Estimates, from a fitted model

Columns: ML-estimated band gap E_g [electron volts]; ML-estimated bulk modulus B [GPa]
Nd$_{0.09}$Gd$_{0.91}$GaO$_3$ 5.39, 184
FeAs$_4$Ir$_4$O$_{10}$ 1.53, 110
Ca$_{3.36}$Pr$_{0.64}$Bi$_3$ 0.28, 40.2
P$_{0.4}$Si$_{0.6}$ 1.30, 59
TlSb$_{0.03}$Ta$_{0.97}$S$_3$ 0.85, 32.4
LaTl$_{0.94}$Ag$_{0.06}$Se$_2$ 1.85, 37.8
AlBiSe$_3$ [R$\bar{3}$m] 1.03, 37.1
Nd$_2$Ge$_2$S$_7$ 2.56, 48.9